{"compound": "amorphous Si0.85Sr0.15OxNy (N/(N+O) = 0.55)", "method": "ML-r2SCAN", "remark": "a learned potential made the glass", "static relative permittivity": 8.1}
{"compound": "amorphous Sc2O3-TiO2 (37.9 mol% Sc2O3, balance TiO2)", "method": "ML-r2SCAN", "remark": "a learned potential made the glass", "static relative permittivity": 25.0}
{"compound": "amorphous Al0.85Mg0.15OxNy (N/(N+O) = 0.06)", "method": "ML-r2SCAN", "remark": "a learned potential made the glass", "static relative permittivity": 8.7}
{"compound": "amorphous Hf50Sn27As23 oxide", "method": "ML-r2SCAN", "remark": "a learned potential made the glass", "static relative permittivity": 14.7}
{"compound": "amorphous HfO2-SiO2-BaO (33 mol% SiO2 and 13 mol% BaO, balance HfO2)", "method": "ML-r2SCAN", "remark": "a learned potential made the glass", "static relative permittivity": 12.0}
{"compound": "amorphous Si96La4 oxynitride with 10% N", "method": "ML-r2SCAN", "remark": "a learned potential made the glass", "static relative permittivity": 4.88}
{"compound": "amorphous B49Si29Al22 oxynitride with 49% N", "method": "ML-r2SCAN", "remark": "a learned potential made the glass", "static relative permittivity": 5.98}
{"compound": "amorphous Al0.49Si0.19Sr0.19Hf0.13OxNy (N/(N+O) = 0.33)", "method": "ML-r2SCAN", "remark": "a learned potential made the glass", "static relative permittivity": 10.9}
{"compound": "amorphous SrO-La2O3 (32.5 mol% La2O3, balance SrO)", "method": "ML-r2SCAN", "remark": "a learned potential made the glass", "static relative permittivity": 19.0}
{"compound": "amorphous Sc0.73Al0.27OxNy (N/(N+O) = 0.13)", "method": "ML-r2SCAN", "remark": "a learned potential made the glass", "static relative permittivity": 17.8}
{"compound": "amorphous Hf50Al38Si6La6 oxide", "method": "ML-r2SCAN", "remark": "a learned potential made the glass", "static relative permittivity": 14.6}
{"compound": "amorphous B0.64Sn0.26Ca0.1OxNy (N/(N+O) = 0.26)", "method": "ML-r2SCAN", "remark": "a learned potential made the glass", "static relative permittivity": 9.2}
{"compound": "amorphous Ge20As9Se71", "method": "ML-r2SCAN", "remark": "a learned potential made the glass", "static relative permittivity": 8.2}
{"compound": "amorphous As76Si16Sb8 oxide", "method": "ML-r2SCAN", "remark": "a learned potential made the glass", "static relative permittivity": 7.9}
{"compound": "amorphous K46Si45B9 oxide", "method": "ML-r2SCAN", "remark": "a learned potential made the glass", "static relative permittivity": 6.08}
{"compound": "amorphous Ge32Se32Te36", "method": "ML-r2SCAN", "remark": "a learned potential made the glass", "static relative permittivity": 16.0}
{"compound": "amorphous Si39In31Zn20Al10 oxide", "method": "ML-r2SCAN", "remark": "a learned potential made the glass", "static relative permittivity": 9.3}
{"compound": "amorphous Ga0.93Zr0.07O1.535", "method": "ML-r2SCAN", "remark": "a learned potential made the glass", "static relative permittivity": 11.9}
{"compound": "amorphous Zn0.83Ga0.17O1.085", "method": "ML-r2SCAN", "remark": "a learned potential made the glass", "static relative permittivity": 12.0}
{"compound": "amorphous ZrO2-SiO2-Al2O3-HfO2 (29.8 mol% SiO2, 12.2 mol% HfO2 and 10.5 mol% Al2O3, balance ZrO2)", "method": "ML-r2SCAN", "remark": "a learned potential made the glass", "static relative permittivity": 13.3}
{"compound": "amorphous Ge32Se37Te31", "method": "ML-r2SCAN", "remark": "a learned potential made the glass", "static relative permittivity": 14.8}
{"compound": "amorphous As21S68Sb11", "method": "ML-r2SCAN", "remark": "a learned potential made the glass", "static relative permittivity": 10.6}
{"compound": "amorphous La2O3-Al2O3-P2O5 (37 mol% Al2O3 and 8 mol% P2O5, balance La2O3)", "method": "ML-r2SCAN", "remark": "a learned potential made the glass", "static relative permittivity": 17.3}
{"compound": "amorphous Zr0.58Ti0.21Te0.21O2", "method": "ML-r2SCAN", "remark": "a learned potential made the glass", "static relative permittivity": 22.0}
{"compound": "amorphous HfO2-BaO-ZnO (22 mol% BaO and 15 mol% ZnO, balance HfO2)", "method": "ML-r2SCAN", "remark": "a learned potential made the glass", "static relative permittivity": 16.6}
{"compound": "amorphous As27Ge17S27Se29", "method": "ML-r2SCAN", "remark": "a learned potential made the glass", "static relative permittivity": 8.8}
{"compound": "amorphous Si47Y22Al19Mg12 oxynitride with 20% N", "method": "ML-r2SCAN", "remark": "a learned potential made the glass", "static relative permittivity": 9.7}
{"compound": "amorphous Zr69Mg26In5 oxide", "method": "ML-r2SCAN", "remark": "a learned potential made the glass", "static relative permittivity": 20.8}
{"compound": "amorphous HfO2-PbO (45 mol% PbO, balance HfO2)", "method": "ML-r2SCAN", "remark": "a learned potential made the glass", "static relative permittivity": 21.1}
{"compound": "amorphous La0.93Si0.07O1.535", "method": "ML-r2SCAN", "remark": "a learned potential made the glass", "static relative permittivity": 25.6}
{"compound": "amorphous Al2O3-Na2O-MgO (23 mol% MgO and 22.1 mol% Na2O, balance Al2O3)", "method": "ML-r2SCAN", "remark": "a learned potential made the glass", "static relative permittivity": 7.8}
{"compound": "amorphous TeO2/La2O3-doped MgO (13.3 mol% TeO2 and 11.1 mol% La2O3)", "method": "ML-r2SCAN", "remark": "a learned potential made the glass", "static relative permittivity": 14.9}